Estimated by a model fitted to DFT

antiferrodistortive SrTiO3, complex of a La atom occupying a Sr lattice site and a Mn atom occupying a Sr lattice site by ML-HSE06 (remark: shallow levels aren't counted) => (+/2+) thermodynamic transition level above the valence band edge 1.15 eV
MgO, complex of a B atom occupying a Mg lattice site and F at an interstitial site by ML-predicted HSE06 (remark: shallow levels aren't counted) => (2-/0) thermodynamic transition level above the valence band edge 6.28 eV
wurtzite BeO, complex of a Ti atom occupying a Be lattice site and H at an interstitial site by surrogate HSE06 (remark: shallow levels aren't counted) => (0/+) thermodynamic transition level above the valence band edge 4.95 eV
diamond cubic Si (space group Fd-3m), Na on Si's site next to interstitial Co by ML-HSE06 (remark: shallow levels aren't counted) => (0/+) thermodynamic transition level above the valence band edge 0.27 eV